Estimates, from a fitted model

For each compound: ML-estimated highest Raman-active frequency [cm⁻¹]; ML-estimated formation enthalpy [eV/at.]
Si₇O₁₂Sr: 1136 -3.1
CoMo₂TeO₆: 886 -1.6
monoclinic As₀.₂Sb₁.₈O₃ [P2₁/c, No. 14]: 769 -1.4
rhombohedral EuBaO₂ [R3̄m, No. 166]: 264 -3.1
FeBOs2S7: 673 -0.52
AlBaSiF: 411 -1.8
Ca2FeH6: 1781 -0.57
triclinic InAlBr₆ [P1̄, No. 2]: 397 -1.2
WMgCa₂Se₆: 331 -1.2
CdCsSiO₃F: 997 -2.6
Sc₂Se₃ (scandium(III) selenide): 284 -1.9
HoBiO₃: 612 -2.5
Zr₂Mn₂Se₅O: 367 -1.5
Fe₂GdV₃O₁₂: 934 -2.4
BaZr(TiO3)3: 857 -3.4
Li₂.₇₉Fe₃Ni₀.₂₁O₈: 644 -1.7